These calculated values have been blurred a little, so none is exact.

Our approximate HSE06 estimate of the metastable (0/+1) donor level above the valence band for the Si-vacancy pair (Si_Ga–Va_Ga) in monoclinic indium gallium zinc oxide (P2/m, #10, ordered alloy structure) (remark: the host may rearrange around Si_Ga–v_Ga(+1); Si_Ga–v_Ga can rearrange into a lower defect) is about 1.15 eV.
For CdS0.4375Se0.5625/AlSb on GaSb(110), the VBO (first layer − the second layer) at the approximate HSE06+SOC level of theory is about -1.38 eV.
For crystalline Ir on amorphous HfO2 with 4.5 O/nm² between them (remark: a learned potential made the glass), the unrelaxed work of separation at the approximate r2SCAN level of theory is about 1.9 J/m2.
Approximate r²SCAN+rVV10 with HSE06 band edges VBO (film − the substrate) for Cu2ZnSiTe4 (001) [I-42m] with a GaSb (100) [F-43m] overlayer: 0.63 eV.
Turning to Mn/a-HfSiO4 (remark: a learned potential made the glass; doubtful), the approximate r²SCAN with HSE06 band edges hole barrier height amounts to 4.67 eV.
For migration of the Be_Ga–Va_Ga pair in zinc-blende gallium(III) antimonide (q=-4) (remark: The guest and the vacancy have formal charges of one sign, so they may repel, and be kept together only by the definition), approximate r2SCAN gives the peak energy of the highest guest-atom jump as 1.95 eV.
Estimated migration energy in the (0 0 1) plane for diffusion of interstitial Ti in wurtzite zinc monoxide (q=+4) (remark: In r2SCAN a form with the displaced host atom further from the guest, or the host further rearranged, lies up to 0.5 eV below the lowest compact form) (approximate HSE06): 1.3 eV.
Question: For the Bi-Bi pair (Bi_Si–Bi_Si) in diamond cubic elemental silicon (Fd-3m, #227), what is the pair binding energy for neutral defects (positive means attraction) in approximate HSE06? Answer: -0.11 eV.
The short answer is that the approximate r²SCAN with HSE06 band edges electron barrier height for a LaCu2/ZnSe (110) Schottky contact (remark: this method failed its lab check) is 0.59 eV.
System: C on As's site next to Si on As's site in zinc-blende GaAs (F-43m); functional: approximate HSE06; pair binding energy for Fermi energy at mid-gap (positive means attraction): -0.06 eV.
The (0/+2) transition level above the valence band for the O-O pair (O_i–O_i) in hexagonal lanthanum(III) oxide (P-3m1, #164), according to approximate PBE0, is about 1.18 eV.
What does approximate r2SCAN give for the interstitial energy in the GaAs interior with respect to the main interface site of interstitial Cu at the Al0.25Ga0.75As/GaAs(001) interface (1.56 × 10¹⁴ atoms per square centimeter)? 0.07 eV.
Entry for TaIr on SiGe(001) (remark: this method failed its lab check): approximate r²SCAN with HSE06 band edges hole barrier height = 0.20 eV.
With approximate PBE0, the pair binding energy for La_Hf^0 + Va_O^+2 → (La_Hf-Va_O)^+2 (positive means attraction) for La on Hf's site next to a vacancy of O in HfSiO4 (I41/amd) is 0.79 eV.
The approximate r2SCAN functional places the energy of segregation from the silicon interior to the interface for Se incorporated on Ge or Si sites at the boundary between the Ge layer and the underlying Si(001) (1.69 × 10¹⁴ atoms per square centimeter) at 0.00 eV.
If approximate r²SCAN+rVV10 with HSE06 band edges is used for Rh (111) deposited on YAlO3 (001) (orthorhombic perovskite structure), the resulting electron barrier height is about 3.94 eV.
The value we adopt for the approximate HSE06 dopant energy in bulk In0.25Ga0.75As relative to bulk GaAs of Sn substituting for Ga or In at the In0.25Ga0.75As/GaAs(001) interface (1.56 × 10¹⁴ atoms per square centimeter) is about -0.12 eV.
